GaZnCuS₃ (space group P2₁, no. 4), at T = 300 K | ML-r2SCAN+rVV10 | phonon frequency below which 90% of the heat is carried 70 cm^-1
Hf2NiSn6 (space group Cmmm) | ML-r2SCAN | C33 152 GPa
Ta₇AcO₁₉ (space group P-6c2, no. 188), (0001) face | ML-r2SCAN | estimated electronic band gap of the surface 2.9 eV
Al₂Au₂Sr (space group I4/mmm, no. 139) | ML-r2SCAN | θD (from mean phonon frequency) 279 K